ML-r2SCAN gives a neutral N vacancy in Sr2Ca2N3 (C2/m) (N-rich) an E_form of 0.5 eV.
ML-r2SCAN with HSE06's shift predicts that glassy BiTeOx (Bi:Te = 58:42) (remark: a learned potential made the glass; this method failed a lab check) has a predicted E_Tauc of 3.4 eV.
ML-HSE06 + spin-orbit coupling predicts that the In₀.₂₅Al₀.₇₅Sb/In₀.₄₃₇₅Al₀.₅₆₂₅As₀.₇₅Sb₀.₂₅ interface, (001) orientation, at the in-plane lattice constant of InP₀.₈₇₅Sb₀.₁₂₅ (remark: this method failed a lab check) has an Ev(In₀.₂₅Al₀.₇₅Sb) - Ev(In₀.₄₃₇₅Al₀.₅₆₂₅As₀.₇₅Sb₀.₂₅) of 0.6 eV.
ML-PBEsol + spin-orbit coupling predicts that NaMo2AsTe2 (R-3m) has a resistivity ρ at 300 K of 105 μΩ cm.
ML-r2SCAN gives ScMgCr10 (Pmmm) an E_f of 0.2 eV atom⁻¹.
ML-r2SCAN gives melt-quenched amorphous Co–Zr–Ge–P (54 at.% Co, 6 at.% Zr, 17 at.% Ge and 23 at.% P) (remark: a learned potential made the glass) an energy of formation ΔEf of -0.3 eV atom⁻¹.
ML-r2SCAN+rVV10 predicts that bilayer Na2WS4 (remark: this method failed a lab check) has a reversible work of separation per unit interface area of 0.22 J m⁻².
ML-r2SCAN+rVV10 predicts that lead(111) deposited on zirconium carbide (110) (remark: this method failed a lab check) has an interfacial cleavage energy of 2.3 J m⁻².
ML-r2SCAN gives PoSnO₄ (C2/m) (temperature: 300) an isotropic average of the lattice thermal conductivity tensor at 300 K without isotopic disorder (phonon Boltzmann equation, r2SCAN meta-GGA) of 8 W/(m·K).
ML-r2SCAN+rVV10 gives amorphous Nb53Sr47 oxide (remark: a learned potential made the glass) a mass density of 4.6 g/cm³.
ML-r2SCAN+rVV10 with HSE06 band edges predicts that Ia3̄d YAG(110) with a Fd3̄m carbon(110) overlayer has an Ev(C) - Ev(Y₃Al₅O₁₂) of 1.9 eV.
ML-r2SCAN gives amorphous hafnium silicate with a crystalline AlIr overlayer (remark: a learned potential made the glass; this method failed a lab check) an effective work function of 4.5 eV.